Rough figures, taken from calculations and perturbed at random.

Our approximate PBE0 estimate of the charge-state transition level (3+/4+) referenced to the VBM for C_O–Hf_Si in α-quartz silica (remark: C_O–Hf_Si(+4) can rearrange into a lower defect; C_O–Hf_Si(+4) has rearranged away from the named sites; C_O–Hf_Si(+4) may not be converged; C_O–Hf_Si(+3) has rearranged away from the named sites; C_O–Hf_Si(+3) may not be converged; the host may rearrange around C_O–Hf_Si(+3); the host may rearrange around C_O–Hf_Si(+4)) is 1.00 eV.
The approximate HSE06 + SOC value of the shift in the Schottky barrier for electrons for sample 4 of the contact of amorphous Mo0.33Si0.67 on silicon with Si replaced by As at plane 2, site 1 (4 Si neighbours) is -0.4 eV.
The approximate r2SCAN+rVV10 with HSE06 band edges φBn for Mo(110) on ThO2(111) (fluorite structure) is 2.0 eV.
The value we adopt for the approximate r²SCAN energy of segregation from the silicon interior to the interface of the Si0.5Ge0.5/Si(111) heterostructure with an interfacial Ge or Si atom replaced by B (1.95×10¹⁴ per cm²) (remark: the alloy is an ordered stand-in) is about -0.31 eV.
[approximate r²SCAN] The lowest total energy found for defects 4.56 Å apart minus that of the nearest pair in the -3 charge state for Ca on Zr's site next to Sc on Zr's site in monoclinic ZrO2 (P21/c) is -0.19 eV.
Modelling I-42d CdSnAs2(100) on I4/m Ga2Te5(121) with approximate r2SCAN+rVV10 with HSE06 band edges, one finds that the conduction band lineup (CdSnAs2 measured from Ga2Te5) is -1.27 eV.
For the charge-state transition level (1−/0) referenced to the VBM of In_Ga–v_Ga in gallium arsenide (remark: In_Ga–v_Ga can rearrange into a lower defect), approximate HSE yields about 0.2 eV.
Based on approximate r²SCAN, the migration barrier ΔEm in all three dimensions (upper limit) for the N–vacancy pair moving on the C sublattice in 4H-silicon carbide (P63mc, 1- charge state) is estimated at 5.5 eV.
According to approximate r2SCAN with HSE06 band edges, the φBn for Fe3Si on Si(110) (remark: this method failed its lab check) equals 0.96 eV.
